Q: What does ML-HSE06 + SOC give for the In₀.₆₂₅Al₀.₀₆₂₅Ga₀.₃₁₂₅P/HgₓZn₁₋ₓS (x = 0.4375) heterojunction on GaAs(001) (remark: this method failed a lab check)?
A: The ΔEv (In₀.₆₂₅Al₀.₀₆₂₅Ga₀.₃₁₂₅P relative to Hg₀.₄₃₇₅Zn₀.₅₆₂₅S) is 0.56 eV.